- BaCrF5 [C2/c]: ML-DFT-HSE06 estimated band gap 5.07 eV
- Ba4Ge3O10 [C2]: ML-DFT-HSE06 estimated band gap 5.23 eV
- BaEuMgBi2 [Cmc21]: ML-DFT-HSE06 estimated band gap 0.43 eV
- NaLaO2 [R-3c]: ML-DFT-HSE06 estimated band gap 5.21 eV
- NiPSe [Pmn2_1]: ML-DFT-HSE06 estimated band gap 0.00 eV
- PbBi2NiO6 [R3]: ML-DFT-HSE06 estimated band gap 2.76 eV
- AgSc23Se12S24 [Pmm2]: ML-HSEsol estimated band gap 0.78 eV
- Ni5(PO3)4Cl2 [C2/c]: ML-DFT-HSE06 estimated band gap 4.56 eV
- MnPtGa2Rh4O12 [P-6m2]: ML-DFT-HSE06 estimated band gap 1.80 eV
- K3Rb3Ti2O7 [P2_1/c]: ML-DFT-HSE06 estimated band gap 4.95 eV
- PbF2 [P63/mmc]: ML-HSE06+D3 estimated band gap 5.14 eV
- Cs2IrO3 [C2/m]: ML-DFT-HSE06 estimated band gap 2.05 eV
- Na3Sr5Nb4V4O24 [C2]: ML-DFT-HSE06 estimated band gap 1.35 eV
- Mn2CoSi2O7 [P-42_1m]: ML-DFT-HSE06 estimated band gap 3.81 eV
- Ca6Ga5Al [Cmmm]: ML-DFT-HSE06 estimated band gap 0.00 eV
- La2Ru3Zn [R-3m]: ML-DFT-HSE06 estimated band gap 0.00 eV
- TmSbO2S [C2/m]: ML-G0W0 with spin-orbit coupling (remark: 4f levels left out) estimated band gap 3.08 eV
- Ba2SrSb2 [P21/c]: ML-DFT-HSE06 estimated band gap 1.73 eV
- Ba5Sr5Ge2Mo2S4 [R3]: ML-DFT-HSE06 estimated band gap 0.18 eV
- BaSr2Al2N4 [Pnna]: ML-DFT-HSE06 estimated band gap 2.79 eV
- YTiCu2F11 [P2_1]: ML-DD-r2SCANH with spin-orbit coupling estimated band gap 7.06 eV
- RbErTe2 [R-3m]: ML-G0W0 with spin-orbit coupling (remark: 4f levels left out) estimated band gap 2.43 eV
- NaZn2(BO3)Cl2 [R32]: ML-DFT-HSE06 estimated band gap 5.57 eV
- B3AsO6 [C2/c]: ML-DFT-HSE06 estimated band gap 6.31 eV
- Rb2Pd [Fm-3m]: ML-G0W0 with spin-orbit coupling estimated band gap 1.73 eV
- CuAgTePSO10 [C2]: ML-GW (G₀W₀@HSE06) estimated band gap 3.29 eV
- Rb4CuHgRh2Cl12 [Fm-3m]: ML-DFT-HSE06 estimated band gap 0.00 eV
- Ba3YTi4O12 [Pm]: ML-DFT-HSE06 estimated band gap 0.00 eV
- Bi2TeS2 [R-3m]: ML-DFT-HSE06 estimated band gap 1.40 eV
- Mo7SF48 [Immm]: ML-HSE06+D3 estimated band gap 5.08 eV
- VPtPb [F-43m]: ML-DFT-HSE06 estimated band gap 0.10 eV
- Li4Ti4AlGa3Ge4O24 [R3]: ML-DFT-HSE06 estimated band gap 4.94 eV